Output of a DFT surrogate (not first-principles results)

Compound	Theory	Remark	Electron injection barrier [eV]
1L TiS3 in contact with Fe(110)	ML-r2SCAN+rVV10 with HSE06 band edges	this method failed a lab check	0.1
1L HfS2 in contact with Td-WTe2	ML-r2SCAN+rVV10 with HSE06 band edges	this method failed a lab check	0.2
1L ZrS3 in contact with Cu(111)	ML-r2SCAN+rVV10 with HSE06 band edges	this method failed a lab check	0.2
1L ZrSe2 in contact with Rh(100)	ML-r2SCAN+rVV10 with HSE06 band edges	this method failed a lab check	0.4
1L α-In2Se3 (tetrahedral In down) in contact with Co(0001)	ML-r2SCAN+rVV10 with HSE06 band edges	this method failed a lab check	0.1
1L MoTe2 in contact with Sn(100)	ML-r2SCAN+rVV10 with HSE06 band edges	this method failed a lab check	0.6
monolayer α-In2Se3 (tetrahedral In down) on Ir(110)	ML-r2SCAN+rVV10 with HSE06 band edges	this method failed a lab check	0.1
1L BiOBr in contact with NiTe2	ML-r2SCAN+rVV10 with HSE06 band edges	this method failed a lab check	-0.2
1L α-In2Se3 (tetrahedral In down) in contact with Ru(10-11)	ML-r2SCAN+rVV10 with HSE06 band edges	this method failed a lab check	0.3
1L HfS2 in contact with Y(0001)	ML-r2SCAN+rVV10 with HSE06 band edges	this method failed a lab check	0.3
1L arsenene in contact with NiSi2(110)	ML-r2SCAN+rVV10 with HSE06 band edges	this method failed a lab check	0.7
1L GeSe in contact with Ag(110)	ML-r2SCAN+rVV10 with HSE06 band edges	this method failed a lab check	0.7
monolayer BiOCl on ZrSiTe	ML-r2SCAN+rVV10 with HSE06 band edges	this method failed a lab check	0.2
monolayer ZrS2 on Re(10-10)	ML-r2SCAN+rVV10 with HSE06 band edges	this method failed a lab check	0.7
1L MoSSe (Se side down) in contact with VS2	ML-r2SCAN+rVV10 with HSE06 band edges	this method failed a lab check	1.7
monolayer MoSSe (Se side down) on Cu3Au(111)	ML-r2SCAN+rVV10 with HSE06 band edges	this method failed a lab check	0.8